Estimates, from a fitted model

# ML-estimated band-gap energy [electronvolts]; ML-estimated bulk modulus [GPa]; ML-estimated highest Raman-active frequency [cm⁻¹]; ML-estimated total thermal conductivity [W/(m K)]
Cu3BiAs3O12 = 2.56, 65, 947, 2.35
KAg3S2 = 1.29, 40.9, 251, 0.470
K2ZrCl4Br2 = 3.69, 14.6, 320, 0.77
orthorhombic Dy4Se3O4 (Amm2) = 1.84, 95, 507, 3.04
KBaAs5O9 (P21/c) = 3.65, 31.2, 837, 1.23
Cs2Ag0.5Na0.5BiBr6 = 2.28, 18.8, 198, 0.237
K2Cd3Ge2S8 = 2.91, 26.8, 419, 1.04
Zn0.96Mn0.04Ga2Se4 = 2.43, 47.0, 262, 3.48